Formula & Space group & System & Method & Remark & Result \\
\hline
Zr$_2$Ag deposited on GaN(0001) & - & - & ML-r2SCAN with HSE06 band edges & this method failed a lab check & electron Schottky barrier 1.03 eV \\
Li$_2$Mg$_3$Al$_2$SiF$_{18}$ & P2 & - & ML-HSE06 & - & estimated energy gap 9.84 eV \\
zinc protactinium oxide (ZnPa$_2$O$_6$) & P$\bar{3}$1m & temperature: 300 & ML-r2SCAN & - & isotropic average of the lattice thermal conductivity tensor at 300 K without isotopic disorder (phonon Boltzmann equation, r2SCAN meta-GGA) 2.36 W/(m K) \\
strontium rhodium phosphide (SrRhP) & P6$_3$/mmc & one rhodium and one strontium atom with their lattice sites swapped, charge: 0 & ML-r2SCAN & - & swap energy ΔE$_{swap}$ for two nearby atoms 5.43 eV \\
VPt$_2$ deposited on GaN(0001) & - & - & ML-r2SCAN with HSE06 band edges & this method failed a lab check & electron Schottky barrier 1.26 eV \\
KBe2(FeO3)F2 & R32 & - & ML-r2SCAN & without LO-TO splitting & highest Γ-point phonon frequency 978 cm^-1 \\
Os4MnZn7 & R-3m & (01-12) surface & ML-r2SCAN & - & E$_{vac}$ − E$_F$ 4.46 eV \\
junction between Al$_{0.5625}$Ga$_{0.4375}$As$_{0.625}$P$_{0.375}$ and In$_{0.5}$Ga$_{0.5}$As$_{0.5625}$P$_{0.4375}$, strained to Ge (110) & - & - & ML-HSE06 + spin-orbit coupling & this method failed a lab check & ΔE$_c$ (second layer relative to the first layer) -0.32 eV \\